Values estimated by a neural network (not simulated directly)

AgYTe2 (001)/Mg2Sn (110) heterojunction | ML-r²SCAN+rVV10 with HSE06 band edges | valence band offset Ev(film) − Ev(substrate) -1.08 eV
amorphous In30Hf28Cu23Zn19 oxide | ML-r²SCAN+rVV10 (remark: a learned potential made the glass) | mass density (ρ) 7.38 g/cm^3
orthorhombic BeK2MoN2O9Rb2 in Amm2 | ML-r2SCAN | bulk modulus B 28.7 GPa
bilayer Cu2F(OH)3 | ML-r²SCAN+rVV10 (remark: this method failed a lab check) | W_sep 0.830 J/m²
a-Ge27Ga21As10Se21Te21 | ML-r²SCAN+D3 (remark: a learned potential made the glass) | predicted gap without tail states 1.35 eV
Cu2MgS6 in Pnnm | ML-r²SCAN+rVV10 | predicted band gap 0.00 eV
monoclinic F16Sn6Ti in C2/c | ML-r²SCAN+rVV10 | conduction-band effective mass 22.3 m_e
orthorhombic B3LuO6 in Ibam | ML-HSE06 | predicted band gap 6.91 eV